# Surrogate-model predictions

When MoO3 in Amm2 is calculated with ML-r2SCAN, the r2SCAN electronic dielectric constant is 4.97.
When Na2AgAlP2 in Cmce, no. 64 is calculated with ML-HSE06, on the structure from r2SCAN+rVV10, the ε∞ (HSE06) is 7.43.
When CaAl2Cl8 in I41/acd, no. 142 is calculated with ML-r2SCAN and r2SCAN+rVV10, the electronic part of the relative permittivity (εel) is 2.51.
When Sr2BiVO6 in P-1, no. 2 is calculated with ML-HSE06, the electronic part of the relative permittivity (εel) is 3.75.